Estimated by a model fitted to DFT

| Crystal | Theory | Remark | Work of separation [J/m²] |
|---|---|---|---|
| P42/mnm MgSb2O6(001) on F-43m CdTe(100) | ML-r²SCAN+rVV10 | - | 0.82 |
| Pm3̄m ErMg(110)/P4/mmm TiAlN₂(001) [rock salt (100)] | ML-r²SCAN+rVV10 | - | 2.25 |
| Fm3̄m Pt(111)/P6₃/m Ba₄Ta₂O₉(0001) | ML-r²SCAN+rVV10 | this method failed a lab check: work of separation | 0.65 |
| P6̄2m TaN(101̄0)/R3̄ Mo₃Te₄(011̄2) | ML-r²SCAN+rVV10 | - | 1.52 |
| I4/mcm Pt₃Ge(101)/Fm3̄m RbBr(110) | ML-r²SCAN+rVV10 | this method failed a lab check: work of separation | 0.53 |
| P-4m2 AlInP2(001) [zincblende (100)] on R-3m NaInS2(10-14) | ML-r²SCAN+rVV10 | - | 0.81 |
| interface between Sc(0001) and TaSi₂(112̄1) | ML-r²SCAN+rVV10 | this method has passed no lab check, and failed one on pairs that react | 3.93 |
| F-43m SiC(110) on Pa-3 PtAs2(110) | ML-r²SCAN+rVV10 | - | 3.25 |
| Fd3̄m MgCu₂(110)/R3̄c Al₂O₃(011̄2) | ML-r²SCAN+rVV10 | this method failed a lab check: work of separation | 1.34 |
| Fm-3m DyH2(110) on I41/a SrMoO4(112) | ML-r²SCAN+rVV10 | this method failed a lab check: work of separation | 1.25 |
| Fm3̄m Au(110)/P4/mbm Nb₃Si₂(110) | ML-r²SCAN+rVV10 | - | 3.65 |